Estimates, from a fitted model

Columns: ML-estimated band-gap energy [eV]; ML-estimated total thermal conductivity [W m⁻¹ K⁻¹]; ML-estimated melting point T_m [kelvin]; ML-estimated atomic volume [Å³]
In2.4Cu0.6NO0.396 is 0.68 3.35 1108 16.92
RbZrSe6 is 1.50 0.74 948 28.6
Na2BeFeSbAs is 0.62 2.83 1129 20.8
ReSeO is 1.02 11.8 1706 15.30
LiMgBO3 (lithium magnesium borate) is 7.11 5.2 1519 9.04
S0.9Se0.1O2 is 3.58 1.79 318 16.20
K4Ti3Te14 is 0.73 0.73 912 33.2
Cs6CaHf2F16 is 9.07 0.80 1082 20.3